Calculated results with some random noise added

{"formula": "polar orthorhombic HfO2", "case": "0 state of He(i)", "xc": "approximate r2SCAN", "long-range migration barrier (along [0 0 1]) [eV]": 1.78}
{"formula": "HfSiO4", "sg": "I41/amd", "case": "complex of phosphorus at a silicon site and substitutional yttrium on the hafnium sublattice", "xc": "approximate HSE06", "remark": "some electrons of P_Si–Y_Hf(-4) may be the host's own; P_Si–Y_Hf(-4) may not be converged", "charge transition level (-2/-4) below the conduction band minimum [eV]": 0.81}
{"formula": "B4 ZnO", "case": "Sn on the Zn sublattice adjacent to Cu substituting for Zn", "xc": "approximate HSE06", "remark": "at or just beyond a band edge in HSE06", "+1/0 transition level relative to the CBM (downward) [eV]": -0.77}
{"formula": "diamond", "case": "Al_C-N_C pair", "xc": "approximate HSE06", "+1/0 charge-state transition energy above the VBM [eV]": -0.16}
{"formula": "diamond cubic Si", "sg": "Fd-3m", "case": "C on Si's site next to interstitial Cr", "xc": "approximate HSE06", "binding energy (attraction positive) for C_Si(0) + Cr_i(+1) → C_Si–Cr_i(+1) [eV]": -0.38}
{"formula": "w-AlN", "case": "complex of substitutional Be on the Al sublattice and a V_Al vacancy", "xc": "approximate HSE06", "remark": "Be_Al–v_Al can rearrange into a lower defect", "energy of the 0/-1 transition above the valence band top [eV]": 1.56}
{"formula": "4H-SiC", "sg": "P63mc", "case": "Mg_Si-Sc_Si pair", "xc": "approximate HSE06", "(0/-1) level measured from the valence band maximum [eV]": 0.6}
{"formula": "Cu2O", "sg": "Pn-3m", "case": "As migration by the interstitial mechanism, cuprite, charge -1", "xc": "approximate r2SCAN", "remark": "The lowest form's or the saddle's largest moves, in the smaller cell and then in HSE06, add up to over 0.8 Å, so HSE06's value is less sure", "rate-limiting migration barrier (in all three dimensions) [eV]": 1.03}
{"formula": "bulk 2H-WS2", "case": "complex of Cl on the S site and Cl on the S site", "xc": "approximate HSE06", "remark": "Cl_S–Cl_S(+2) has its parts in two layers", "reaction energy gain for Cl_S(+1) + Cl_S(+1) → Cl_S–Cl_S(+2) [eV]": 0.62}
{"formula": "crystalline InGaZnO4, with Ga and Zn ordered in rows", "case": "complex of tin at an indium site and tin at an indium site", "xc": "approximate HSE06", "binding energy, neutral complex from neutral partners [eV]": -0.11}
{"formula": "tetragonal rutile SnO2", "case": "In on the Sn site next to an In_Sn substitution", "xc": "approximate HSE06", "-1/-2 level below the conduction band minimum [eV]": 1.76}
{"formula": "α-GaN", "case": "C_N-In_Ga complex", "xc": "approximate HSE06", "remark": "C_N–In_Ga(+5) may not be converged; the host may rearrange around C_N(+3)", "complex binding energy, C_N(+3) + In_Ga(0) + 2 h⁺ → C_N–In_Ga(+5) [eV]": 1.09}